Output of a DFT surrogate for real and hypothetical materials

## RbNaMo2O4 in P2/m
ML-r2SCAN+U and HSE06 results
static dielectric constant: 10

## SmCrO3 in Pbcm
ML-DFT-r2SCAN results
formation enthalpy: -3.2 eV per atom

## Ni2In3 on β-Ga2O3(001)
ML-r2SCAN with HSE06 band edges results
remark: this method failed a lab check
n-type SBH: 1.0 eV

## VPd6Tl(110) slab in Fm-3m
ML-RPBE results
DFT-RPBE adsorption energy E_ads of H: -0.4 eV

## Zn2O3 in R-3c
ML-r2SCAN and PBEsol+U results
ε∞: 9

## ordered Ba0.5Sr0.5B6 in Fm-3m, Sr vacancy (V_Sr) diffusion, path: the easiest
ML-r2SCAN on a learned potential's paths results
migration energy ΔEm: 3.8 eV

## ScIn3 in contact with AlGaN2(000-1)
ML-r2SCAN with HSE06 band edges results
remark: this method failed a lab check
n-type SBH: 1.5 eV

## Ni3CuGe6 in I4/mmm
ML-DFT-r2SCAN results
shear modulus G: 40 GPa

## Tl3NbO4 in P63, (11-22) surface
ML-DFT-r2SCAN results
valence band maximum below the vacuum level: 5.5 eV

## bilayer Sr2CoO2I2
ML-r2SCAN+rVV10 results
remark: this method failed a lab check
work of separation: 0.28 J m⁻²

## C in P63/mmc, dilute Fe solute
ML-r2SCAN+rVV10 results
solution enthalpy referenced to the pure solute element: 5.3 eV

## spinel ZnSc2S4, Li_Zn defect, in the growth that favours it most
ML-r2SCAN with HSE06 band edges results
remark: further charges may be stable
formation energy with the Fermi level at midgap: 0.3 eV

## Sr2AgO3 in Cmcm
ML-DFT-r2SCAN results
estimated bandgap: 1.1 eV

## Hf9Sc3Cu2Pt10 in R3m
ML-DFT-r2SCAN results
estimated bandgap: 0.0 eV

## B-terminated ScB2(11−21)–Nb(110) interface
ML-r2SCAN+rVV10 results
remark: this method failed a lab check
work of separation: 5.2 J m⁻²

## amorphous HfSbSe (atomic ratio Hf:Sb:Se = 28:36:36)
ML-DFT-r2SCAN results
remark: a learned potential made the glass
low-frequency dielectric constant: 25